Surrogate-model predictions

cubic Cr(100)/orthorhombic Nb2C(100) interface / ML-r²SCAN+rVV10 / work of separation 3.59 J/m²